Every entry in this file is a machine-learned estimate of what the listed functional would return, not a calculated or measured result. Some random noise has been added.

In the case of SiO2 containing the Pt interstitial and Bi on the O sublattice as nearest neighbours, the binding energy (drop in energy from two distant neutral defects to one neutral pair) from ML-HSE06 is about 5.40 eV.
With the ML-r2SCAN functional, the segregation energy (minimum dopant energy over interface sites minus its energy within the semiconductor) for the YPt3/Ge(001) heterointerface hosting Mg substituting for Ge (remark: an idealized interface) works out to -0.8 eV.
If ML-HSE06 is used for silicon containing interstitial Ru attached to a vacancy decorated with three Be on adjacent substitutional sites (remark: all defects neutral), the resulting binding energy of the added interstitial is 2.70 eV.
System: substitutional Zn at the junction of PdSi and SiGe(110) (remark: an idealized interface); functional: ML-r2SCAN; dopant segregation energy (positive if the dopant prefers the semiconductor interior to every interface site): -1.41 eV.
In ML-HSE06, the defect-defect binding energy associated with a single In vacancy next to Sc at a site normally held by In in In2O3 (remark: all defects neutral) is -0.3 eV.
We consider the S interstitial paired with the Pt-on-Si substitution at nearest-neighbour distance in Si (Fd-3m), for which the ML-HSE06 binding energy (cost of moving the two defects far apart, all species neutral) is 1.0 eV.
Within ML-HSE06, the interstitial trapping energy for the vacancy-dopant cluster Sn3V in Ge with the Cu interstitial attached (remark: all defects neutral) comes to 2.07 eV.
As for the nearest-neighbour pair of Ni at a site normally held by In and Ni at an interstitial site in bixbyite In2O3, the pair binding energy (energy of the isolated neutral defects minus that of the neutral pair) with ML-HSE06 comes out at 1.4 eV.
Method: ML-HSE06; property: binding energy of the added interstitial; structure: the complex formed when the Mn interstitial joins a monovacancy with three Ga substituted in its first shell in Ge (Fd-3m) (remark: all defects neutral); value: 2.60 eV.
According to ML-r2SCAN, the relaxed work of separation (impurity left on the energetically preferred surface) for Na(110) bonded to ruthenium diboride-type OsB2(110) with O at a dose of 4.5e14 cm^-2 in between (remark: not checked against measurements) equals 1.8 J/m².
Based on ML-r2SCAN, the work of separation after relaxation for LiF(001) (rock salt structure) coated with Rh(111), with B at an areal density of 10.4 nm^-2 at the boundary (remark: not checked against measurements) is estimated at 0.1 J/m².
With exchange and correlation described by ML-r2SCAN, the impurity-modified work of separation for the RuAl(110)/Re-ended rhenium diboride-type ReB2(0001) stack with S at a coverage of 0.12 ML between the layers (remark: not checked against measurements) is 3.6 J/m2.
Applied to one Mo atom in an interstitial position where Cu meets Ge(110) (remark: an idealized interface), ML-r2SCAN gives the segregation energy as -1.9 eV.
Result for an interstitial C atom at the buried interface of Y (hcp)-covered Ge(001) (remark: an idealized interface), ML-r2SCAN level, dopant segregation energy (positive if the dopant prefers the semiconductor interior to every interface site): -2.8 eV.
Question: For AlAs (F-43m) containing one Sc atom in place of a host Al atom and an extra Li atom between lattice sites as nearest neighbours, what is the binding energy (energy released when two neutral defects form a neutral pair) in ML-HSE06? Answer: 0.4 eV.
ML-r2SCAN+rVV10 relaxed work of separation (impurity left on the energetically preferred surface) for the Tl(0001)-on-rhombohedral MoB2-type MoB2(01-12) interface carrying 4.6 F atoms per square nanometre (remark: this method has passed no lab check, and failed one on pairs that react): 1.20 J/m².
